The numbers that follow are not calculations or measurements: all are machine-learned estimates of what the specified method would give. Some random noise has been added.

For a system consisting of Mo(110) deposited over S impurities at 1.2e15 cm⁻² on Sr-ended orthorhombic perovskite-type SrHfO3(010) (remark: this method failed a lab check: a work of adhesion's change between two substrates), the ML-predicted r2SCAN+rVV10 relaxed work of separation (impurity left on the energetically preferred surface) is 0.8 J/m2.
At the ML-predicted r2SCAN level, the work of separation for the Pb(111)/ruthenium diboride-type RuB2(110) boundary decorated with 0.90 ML of F (remark: not checked against measurements) is 0.1 J/m2.
System: substitutional Al on the Si site at the plane of contact between HfH2 and Si(001) (remark: an idealized interface); functional: ML-predicted r2SCAN; segregation energy (dopant energy at the best interface site minus that inside the semiconductor): -1.66 eV.
For reference, the ML-predicted r2SCAN+rVV10 separation energy per unit area (after relaxation, impurity kept on the side that minimizes the energy) for the interface between Sb(0001) and AlN(11-20) (wurtzite structure) containing 14.0 B atoms per square nanometre (remark: this method failed its lab check) is 0.5 J/m².
For substitutional Te at the plane of contact between Pt and Si(110) (remark: an idealized interface), the ML-predicted r2SCAN interfacial segregation energy is about -2.3 eV.
Entry for C at an interstitial site in the first coordination shell of a single H atom replacing O in MgO (Fm-3m) (remark: all defects neutral): ML-predicted HSE06 pair binding energy = 4.8 eV.
ML-predicted r2SCAN | the Os/Ge(001) heterointerface hosting Ti at an interstitial site (remark: an idealized interface) | segregation energy (final minus initial energy as the dopant leaves the semiconductor interior for the best interface site) | -3.4 eV
For an interface between TiIr and Si(110) containing P occupying one Si site (remark: an idealized interface), we find the ML-predicted r2SCAN interfacial segregation energy to be -0.86 eV.
Turning to the nearest-neighbour pair of interstitial Ti and Si substituting for O in anatase TiO2, the ML-predicted HSE06 neutral-pair binding energy (positive when the pair is more stable than its separate neutral parts) amounts to about 0.1 eV.
What does ML-predicted r2SCAN give for the work of separation (relaxed separated slabs minus the joined interface, per unit area, with the impurity on its preferred side) of an overlayer of Cu(001) on polar orthorhombic hafnia-type HfO2(110) with an amount of F equivalent to 0.58 ML at the buried interface (remark: not checked against measurements)? 1.3 J/m².
For one Pt atom in an interstitial position at the plane of contact between TiB and Si(001) (remark: an idealized interface), the segregation energy (energy change on moving the dopant from inside the semiconductor to its most stable interface site) expected from ML-predicted r2SCAN is about -3.32 eV.
With exchange and correlation described by ML-predicted r2SCAN, the bulk-to-interface segregation energy for As on the Si sublattice at the boundary between Si(001) and a film of TaGe2 (remark: an idealized interface) is -0.6 eV.
For one H atom in an interstitial position at an interface site in the Yb/Ge(110) stack (remark: an idealized interface), we find the ML-predicted r2SCAN energy of segregation (dopant at the optimal interface site minus dopant in the semiconductor) to be -0.8 eV.
For substitutional Bi on the Si site at the buried interface of NiGe (MnP type)-covered Si(110) (remark: an idealized interface), the ML-predicted r2SCAN segregation energy (final minus initial energy as the dopant leaves the semiconductor interior for the best interface site) is -1.0 eV.
